Machine-learning estimates for real and hypothetical materials:

## Nb₃Cr (Fm3̄m), (100) surface
ML-r2SCAN results
ΔE_ads(H₂O) at the r²SCAN level: -0.77 eV